Surrogate-model predictions

Compound; Space group; System; Theory; Remark; Result
4H-SiC; P63mc, #186; Pd-F pair (Pd_C–F_C); ML-HSE; shallow levels aren't counted; transition level above valence band (0/-1) 2.35 eV
monoclinic HfO2; P21/c; vacancy of O next to interstitial N; estimated HSE; -; binding energy (positive if they attract) (between neutral defects) 3.41 eV
ZrO2; P42/nmc; Sn migration by the vacancy mechanism, tetragonal, on Zr's site, paired with a vacancy of Zr, charge -4; ML-predicted r²SCAN; -; migration barrier 2.83 eV
wurtzite GaN; P63mc; Ba on Ga's site next to Ca on Ga's site; ML-estimated HSE; shallow levels aren't counted; transition level above valence band (+1/0) 0.41 eV